ML-r²SCAN+rVV10 predicts that La6AsTe2S3 (#12) has a Drude plasma frequency of 2.88 eV.
ML-DFT (r2SCAN) gives LaPt2TeSi (#129) a Drude plasma frequency of 3.82 eV.
ML-DFT (r2SCAN) predicts that RhIn3 (#63) has a Drude plasma frequency of 4.45 eV.
ML-DFT (r2SCAN) gives Sc6PdTe2 (R-3m) a Drude plasma frequency of 2.05 eV.
ML-DFT (r2SCAN) predicts that Cr3Ga4Re2Ni25Pt6 (#129) has a Drude plasma frequency of 2.61 eV.
ML-DFT (r2SCAN) gives LaAl2Si2 (#139) a Drude plasma frequency of 5.39 eV.
ML-DFT (r2SCAN) gives La3Al2ZnAg2Au2 (#38) a Drude plasma frequency of 3.13 eV.
ML-DFT (r2SCAN) predicts that BaSn2Ge2 (I4/mmm) has a Drude plasma frequency of 5.44 eV.
ML-DFT (r2SCAN) gives Mg3Pd2Pt3 (Cmcm) a Drude plasma frequency of 4.28 eV.
ML-DFT (r2SCAN) gives Ca2FeAuN (#123) a Drude plasma frequency of 3.11 eV.
ML-DFT (r2SCAN) predicts that Fe3Ni3Pt2 (#47) has a Drude plasma frequency of 5.59 eV.
ML-DFT (r2SCAN) gives ScTi3V4W4B8C4 (#186) a Drude plasma frequency of 2.58 eV.
ML-DFT (r2SCAN) gives Ba2La6Zn (Fm-3m) a Drude plasma frequency of 2.22 eV.
ML-DFT (r2SCAN) predicts that Ba3Ag4Ge4 (Immm) has a Drude plasma frequency of 3.27 eV.
ML-DFT (r2SCAN) predicts that Hf4CoN (#124) has a Drude plasma frequency of 2.39 eV.
ML-DFT (r2SCAN) predicts that CsBaAu2Al (#63) has a Drude plasma frequency of 2.69 eV.